Approximate values: calculated results with some random noise added.

[approximate HSE06 + spin-orbit coupling] The shift of the electron barrier for Sb for Si in the film (site 11, with 6 Ti and 2 Si as neighbours) at a contact of amorphous Ti0.62Si0.38 on Si, sample 2 is -0.02 eV.
[approximate r2SCAN meta-GGA] The unrelaxed work of separation for largely disordered AlZr/alumina, interfacial oxygen 7 nm⁻² (remark: a learned potential made the glass) is about 2.28 J/m².
According to approximate r2SCAN with HSE06 band edges, the hole barrier for largely disordered HfLa/zirconia, interfacial oxygen 4.5 nm⁻² (remark: a learned potential made the glass; doubtful) equals 4.35 eV.
Note on the vacancy–Li complex (V_Ge–Liᵢ) in Ge (remark: the atom fills the vacancy): binding energy (positive if they attract) (between neutral defects) with approximate HSE06 hybrid DFT is about 1.66 eV.
Within approximate r2SCAN meta-GGA, the transition level above valence band (+1/0) for the N–P complex (NC–PC) in cubic diamond (C) comes to 2.30 eV.
The short answer is that the approximate HSE06 hybrid DFT binding energy (positive if they attract) (between neutral defects) for the C–Hf complex (CAl–HfAl) in sapphire (Al₂O₃) (remark: C_Al–Hf_Al(0) has rearranged away from the named sites) is about 3.87 eV.
For O vacancy in monoclinic ZrO2 (P21/c), the transition level below conduction band (+1/0) at the approximate HSE06 hybrid DFT level of theory is 1.36 eV.
[approximate r2SCAN+rVV10] The work of separation for a CaTi₂O₄ (021)/titanium carbide (100) stack is 3.0 J/m².
As for an amorphous Ti₀.₃₃(Si,Ge)0.67 contact on Si₀.₅Ge₀.₅ (sample 4) with the Ge atom at site 4 of layer 3 (coordinated to 1 Ti, 1 Ge and 3 Si) replaced by In, the shift of the electron barrier with approximate r2SCAN (VASP, relaxed, cutoff ev: 450, datasets: semicore, force limit: 0.015, spin orbit: False) comes out at 0.41 eV.
The lowest energy found relative to the nearest pair (charge 0, 4.37 Å apart) that approximate r2SCAN meta-GGA assigns to the Mg–Si complex (MgAl–SiAl) in AlN is 0.0 eV.
What does approximate r2SCAN meta-GGA give for the activation energy of diffusion of vacancy-mediated Pd diffusion on the Ag sublattice in Ag? about 2.03 eV.
Next is In migration by the vacancy mechanism in Rh (Fm-3m, fcc, on Rh's site, paired with a vacancy of Rh), where approximate r2SCAN meta-GGA puts the activation energy of diffusion at about 3.2 eV.
The approximate HSE06 + spin-orbit coupling result for the hole barrier from the first layer into the second of the ZnTe₀.₅S₀.₅/magnesium sulfide interface, strained to GaAs (001) is about 2.18 eV.
At the approximate PBE0 level, the binding energy (positive if they attract) (C_O(-2) + v_O(0) → C_O–v_O(-2)) for C on O's site next to a vacancy of O in monoclinic HfO2 (P21/c) is 0.5 eV.
The migration barrier (along [0 0 1]) obtained with approximate HSE06 hybrid DFT for Au migration by the interstitial mechanism in ZrSiO4 (I41/amd, zircon-type, charge -1) is about 0.3 eV.
Approximate HSE06 + spin-orbit coupling predicts the hole barrier from the first layer into the second for In0.6875Ga0.3125As0.875P0.125/In0.8125Al0.1875As0.25P0.75 on InP(001) to be about 0.39 eV.
Based on approximate PBE0, the transition level above valence band (+1/0) for N on the O site (NO) in hafnon (HfSiO₄) is estimated at about 1.3 eV.
